Surrogate-model predictions

1. Al(111) on Ta2C(01−12) (anti-CdI2 structure): ML-r²SCAN+rVV10 (remark: this method has passed no lab check, and failed one on pairs that react) W$_{sep}$ 3.4 J/m^2
2. TbZn(100)/orthorhombic BiVO$_4$(010) interface: ML-r²SCAN+rVV10 (remark: this method failed a lab check: work of separation) W$_{sep}$ 3.2 J/m^2